Properties predicted by machine learning for known or invented materials:

Calculations on Ta₃Co deposited on a-SiO₂ with ML-DFT (r2SCAN) (remark: a learned potential made the glass; this method failed a lab check) yield an effective gate work function φm,eff of 4.02 eV. Calculations on Pt3Mn on amorphous ZrO2 with ML-DFT (r2SCAN) (remark: a learned potential made the glass; this method failed a lab check) yield an effective gate work function φm,eff of 4.91 eV. Calculations on Cd deposited on a-ZrO₂ with ML-DFT (r2SCAN) (remark: a learned potential made the glass; this method failed a lab check) yield an effective gate work function φm,eff of 3.86 eV. With ML-DFT (r2SCAN), we obtain for crystalline Re deposited on a-HfSiO₄ (remark: a learned potential made the glass; this method failed a lab check) an effective gate work function φm,eff of 4.65 eV.